Approximate values from a learned model for known or invented materials (not simulated directly)

P63mc GaN(0001)A on I4/mmm Ca4P2O(001)
functional: ML-r²SCAN+rVV10 with HSE06 band edges
valence offset (film less substrate): -1.33 eV